CsAsO₃ (#58) | ML-HSE06 | estimated band gap 5.46 eV